crystal & symmetry & case & method & result \\
\hline
BaSrTi$_2$O$_6$(110) [perovskite (100)] with a cubic ZnS(110) overlayer, lattice match 2 & - & - & ML-r2SCAN+rVV10 with HSE06 band edges & band offset CBM(film) − CBM(substrate) 1.57 eV \\
Ca$_8$V$_2$Zn$_3$N$_8$ & R-3m & - & ML-r2SCAN & solar-weighted absorptance of an optically thick sample 69.2 % \\
Ac2Te3 & Fddd & neutral Te vacancy, Te-rich & ML-r2SCAN+rVV10 & formation energy without structural relaxation 4.21 eV \\
Pt$_4$As$_3$Si & I4/mmm & - & ML-r2SCAN & absorption cross section per unit volume of a small sphere in water from 700 to 1350 nm 3.94 μm²/μm³ \\
Ba3Mg3In3Cu7Ir3Pd4 & P4mm & - & ML-r2SCAN & elastic stiffness C11 135 GPa \\
Ba$_2$MgAg$_3$Zn$_4$ & P-4m2 & - & ML-r2SCAN & lowest volume plasmon energy E$_p$ 8.9 eV \\
SbS2 & Pna21 & - & ML-r2SCAN & unsigned hydrostatic piezo coefficient d$_h$ 4.30 pC/N \\
HgZn$_2$S$_3$ & Cc & - & ML-r2SCAN+rVV10 and r2SCAN & largest piezoelectric shear constant d 8.8 pC/N \\